Properties predicted by machine learning (not first-principles results).

| Formula | Symmetry | Functional | Result |
|---|---|---|---|
| NbO<sub>13</sub>RaRhSnTi<sub>5</sub>(21-30) surface | P6<sub>3</sub>mc, No. 186 | ML-DFT-r2SCAN | surface energy γ 1.01 J m⁻² |
| B<sub>2</sub>O<sub>5</sub>Ti | C2/c, No. 15 | ML-DFT-r2SCAN | electronic contribution to the dielectric constant from r2SCAN 4.19 |